Estimates, from a fitted model

For each compound: ML-estimated fundamental gap [eV]; ML-estimated enthalpy of formation [eV/atom]; ML-estimated ε_0
IrYO$_{3}$: 1.85, -2.38, 13
TlTiO$_{2}$: 1.78, -2.30, 35
Nb$_{1.9}$Ta$_{0.1}$CuO$_{6}$: 2.40, -2.42, 23
Te$_{0.69}$Se$_{0.31}$: 0.71, -0.03, 34
In$_{0.85}$Ni$_{0.15}$TaO$_{4}$: 4.36, -2.61, 24
V$_{2}$Gd$_{2}$Rb$_{2}$Se$_{9}$: 0.99, -1.35, 13
Al$_{0.16}$B$_{0.84}$N: 5.90, -1.32, 7.2
AlGeAsSe: 1.43, -0.56, 11